- amorphous W44Ni34Li22 oxide: ML-r2SCAN+rVV10 (remark: a learned potential made the glass) Young's modulus 54 GPa
- Y4N2Te3 (space group No. 155): ML-r2SCAN+rVV10 hole mass 0.5 m_e
- LuLaTeO6 (space group No. 33): ML-r2SCAN+U shear modulus 69 GPa
- Sb2AsS2 (space group No. 12), Cl-for-S substitution: ML-hybrid DFT (HSE06) (remark: further charges may be stable) transition level above valence band (+1/0) 0.6 eV
- TiSe/diamond(100): ML-DFT (r2SCAN) interface energy 3.9 J/m²
- AlAs(110)/GaP(110) interface: ML-r2SCAN+rVV10 (remark: this method failed a lab check) work of separation 2.0 J/m²
- Cd2Cl3I (space group No. 12): ML-hybrid DFT (HSE06) estimated band gap 4.0 eV
- potassium dititanate (space group No. 12): ML-DD-r2SCANH estimated band gap 6.5 eV
- Ca2GeO4 (space group Cmc21): ML-r2SCAN0 (remark: without LO-TO splitting) top optical phonon 769 cm⁻¹
- CuCd2GaSe4 (space group I-42m): ML-DFT (r2SCAN) mean lattice thermal conductivity with one isotope of each element at 300 K by the Boltzmann equation in r2SCAN 4 W/(m K)
- RuRh2As(10-1) surface (space group No. 14): an ML model of the study of adsorption in HSE06+D4 (starting from r2SCAN+rVV10's structures) adsorption energy of C by HSE06+D4 1.6 eV
- amorphous Sr59Hf41 oxide: ML-r2SCAN+rVV10 (remark: a learned potential made the glass) formation energy -3.4 eV/atom